Estimated by a model fitted to DFT

rhombohedral BaSnF6(11-20) with a trigonal Sc2C(01-11) overlayer | ML-predicted r2SCAN+rVV10 (remark: this method failed a lab check: work of separation) | interface separation energy 3.5 J/m^2
bcc V(100) with a cubic RuAl(100) overlayer | ML-predicted r2SCAN+rVV10 | interface separation energy 8.5 J/m^2
interface between CoAl(110) and Zr-ended Zr2SnC(0001) (211 MAX structure) | ML-predicted r2SCAN+rVV10 (remark: this method has passed no lab check, and failed one on pairs that react) | work of interfacial separation per unit area 4.2 J/m^2
hexagonal PbI2(0001) with a cubic BeS(111)A overlayer | ML-predicted r2SCAN+rVV10 | interface separation energy 0.3 J/m^2
tetragonal RbAgO(101) with a L12 ThRh3(111) overlayer | ML-predicted r2SCAN+rVV10 (remark: this method failed a lab check: work of separation) | interface separation energy 1.5 J/m^2
interface between Zn(0001) and HfO2(210) (polar orthorhombic hafnia structure) | ML-predicted r2SCAN+rVV10 (remark: this method failed a lab check: a work of adhesion's change between two substrates) | work of interfacial separation per unit area 0.8 J/m^2
tetragonal NbP(001) with an orthorhombic AuSn4(001) overlayer | ML-predicted r2SCAN+rVV10 | interface separation energy 2.6 J/m^2
interface between Nb(110) and CdF2(111) (fluorite structure) | ML-predicted r2SCAN+rVV10 (remark: this method failed a lab check: a work of adhesion's change between two substrates) | work of interfacial separation per unit area 2 J/m^2